Estimates for ideal, clean interfaces

Task: estimate the surrogate r2SCAN+rVV10 result for PdGa (110) on top of AlInP2 (100) [zincblende (110)] (remark: this method failed a lab check: work of separation).
Answer: work of separation W_sep 1.6 J/m2